All values below are estimates from a machine-learned model of what the named method would give, not calculations or measurements. Some random noise has been added.

For the Nb interstitial at the NiGe/Ge (100) interface (remark: an idealized interface), the ML-predicted r²SCAN dopant segregation energy (positive if the dopant prefers the semiconductor interior to every interface site) is about -2.9 eV.
At the ML-predicted HSE level, the incremental binding energy (separate cluster and interstitial minus the combined complex, all neutral) for the defect in α-germanium made by adding a single Fe interstitial to a vacancy decorated with three N on adjacent substitutional sites is 2.0 eV.
For a system consisting of the Sn_Si substitutional defect at the interface of Si (111) with an overlayer of Zr (remark: an idealized interface), the ML-predicted r²SCAN minimum segregation energy (interface minus semiconductor interior, at the most favourable site) is about -0.6 eV.
The ML-predicted r²SCAN+rVV10 value of the interfacial work of separation (both surfaces relaxed, impurity retained by the one that binds it more strongly) for the Os (0001)-on-PdCoO₂ (01-12) (delafossite type) interface carrying a sheet density of 2.9e14 O atoms per cm² (remark: this method has passed no lab check, and failed one on pairs that react) is 1.87 J m⁻².
[ML-predicted HSE] The binding energy (positive if they attract) (between neutral defects) for the Se-Te pair (Se_Si–Te_Si) in silicon-I is 2.06 eV.
The ML-predicted r²SCAN functional places the segregation energy (best interface site versus semiconductor bulk, negative values favour pile-up) for Fe at an interstitial site at the interface between Li and Si (111) (remark: an idealized interface) at -0.87 eV.
Based on ML-predicted HSE, the binding energy (positive if they attract) (between neutral defects) for the (Hfᵢ + Si_O) complex in zinc oxide is estimated at 2.8 eV.
The ML-predicted r²SCAN prediction for the energy of segregation (dopant at the optimal interface site minus dopant in the semiconductor) of an extra Au atom between lattice sites at the Si (100) face beneath a layer of In₀.₈Nb₀.₂O₁.₇ (remark: an idealized interface; a learned potential made the glass) is -2.75 eV.
With exchange and correlation described by ML-predicted HSE, the binding energy (positive if they attract) (between neutral defects) for a vacancy of Ge next to Hf on Ge's site in diamond-cubic Ge (Fd-3m) is 2.6 eV.
The ML-predicted r²SCAN functional places the bulk-to-interface segregation energy for an interstitial Sc atom at the buried interface of Ca-covered Si (110) (remark: an idealized interface) at about -1.1 eV.
